Estimated by a model fitted to DFT

- cubic TiW(100) [bcc (100)]/W(110) (Im-3m): estimated r2SCAN+rVV10 ideal work of separation 4.97 J/m²
- Ba(110)/Nb-terminated 211 MAX-type Nb2AlC(0001) interface: estimated r2SCAN+rVV10 (remark: this method has passed no lab check, and failed one on pairs that react) ideal work of separation 2.03 J/m²